# Properties predicted by machine learning for materials that may not exist

We ran ML-r2SCAN+rVV10 on TiC (100)/ML GaTe and found that its unrelaxed interfacial cleavage energy is 0.36 J m-2.

We ran ML-r2SCAN+rVV10 on a-La$_{0.46}$Lu$_{0.42}$Si$_{0.12}$O$_{1.56}$ (remark: a learned potential made the glass) and found that its Young's modulus E is 91 GPa.

We ran ML-HSE06 with spin–orbit coupling on Si$_{0.40625}$Ge$_{0.59375}$/GaAs, coherently strained to (110)-oriented GaAs (remark: this method failed a lab check) and found that its conduction band step from Si$_{0.40625}$Ge$_{0.59375}$ to GaAs is 0.08 eV.

We ran ML-r2SCAN+rVV10 on C5H5AgN2O2 [P21/c] and found that its formation energy per atom is -0.19 eV/atom.